Rough figures, taken from calculations and perturbed at random

Compound & Case & Theory & Binding energy (positive if they attract) (between neutral defects) [eV] \\
\hline
monoclinic HfO2 & first-neighbour pair formed by Sn on the Hf sublattice and interstitial Li & approximate HSE06 & 1.51 \\